Estimates from a network trained on simulations for known or invented materials (not first-principles results).

With ML-r2SCAN meta-GGA, we obtain for YZr3F15 in C2/c a formation energy of -3.92 eV per atom.
With ML-r2SCAN meta-GGA, we obtain for ZrCrNi4 in F-43m a formation energy of -0.26 eV per atom.
With ML-r2SCAN meta-GGA, we obtain for Sr2LaRuO6 in P-1 a formation energy of -2.66 eV per atom.
With ML-r2SCAN meta-GGA, we obtain for Sr2Zn6Si3 in P-62m a formation energy of -0.31 eV per atom.
Calculations on TmSiO in Cmcm with ML-r2SCAN meta-GGA yield a formation energy of -2.36 eV per atom.
With ML-r2SCAN meta-GGA, we obtain for Na4Cr7MoH4Pd2 in P6322 a formation energy of 0.05 eV per atom.
With ML-r2SCAN meta-GGA, we obtain for Nb5Ge3C in R-3m a formation energy of -0.54 eV per atom.
With ML-r2SCAN+rVV10, we obtain for La6SbAs2S3 in C2/m a formation energy of -2.10 eV per atom.